Estimates, from a fitted model

For each compound: ML-estimated energy gap [eV]; ML-estimated volume per atom [Å³]; ML-estimated enthalpy of formation ΔH_f [eV/atom]; ML-estimated Young's modulus [GPa]; ML-estimated high-frequency dielectric constant
Cs2Ho2Zn2MoSe8, 1.62 29.0 -1.4 39.6 5.5
Cd0.4Zn0.6O, 2.71 13.22 -1.6 91 4.18
TaIF8, 4.03 16.36 -2.5 21.9 2.36
Rb3VSe4, 1.83 34.4 -1.2 17.0 4.27
Li6TaVS8, 2.19 19.90 -1.3 32.8 4.58
Sn0.92In0.08S, 1.09 24.8 -0.49 45.4 12.8
Rb5CuI2Br5, 3.19 38.7 -1.7 17.0 2.76
Mg2Ge0.33Si0.67, 0.75 21.4 -0.28 107 13.6